## NbRuS3 (Pmmm)
ML-r2SCAN meta-GGA results
ρλ product along the least favorable axis: 88 ×10⁻¹⁶ Ω m²

## MnIn2OS3 (P1)
ML-r2SCAN meta-GGA results
phonon band center: 221 cm⁻¹